compound  symmetry  functional  predicted bandgap [eV]
copper lead oxide (CuPbO$_3$)  R$\bar{3}$  ML-DD-r2SCANH with spin-orbit coupling  1.01
Ba4YBi2TaO12  P2/m  ML-hybrid DFT (HSE06)  1.44
calcium cadmium oxide (Ca$_3$Cd$_2$O$_5$)  R$\bar{3}$m  ML-hybrid DFT (HSE06)  3.63
MgGaAlTe$_3$Se  P1  ML-hybrid DFT (HSE06)  2.43
intermetallic Ba$_2$Zn$_4$PdPt$_3$  P$\bar{4}$m2  ML-hybrid DFT (HSE06)  0.00
Np$_4$GeSe$_2$Mn  P$\bar{6}$m2  ML-hybrid DFT (HSE06)  0.00
KCuHgBiBr$_8$  C2  ML-hybrid DFT (HSE06)  2.11
barium zirconium oxide (Ba$_4$Zr$_3$O$_{10}$)  I4/mmm  ML-GW (G0W0 from r2SCAN)  5.28
TlGeS2  Pnma  ML-DD-RSH-CAM with spin-orbit coupling  2.27
K$_6$Rb$_2$TlSn$_2$Br$_{13}$  P2$_1$/c  ML-hybrid DFT (HSE06)  3.77
intermetallic Pt$_2$Al$_3$  P$\bar{3}$m1  ML-hybrid DFT (HSE06)  0.00
YAuOSe  P6$_3$/m  ML-hybrid DFT (HSE06)  1.75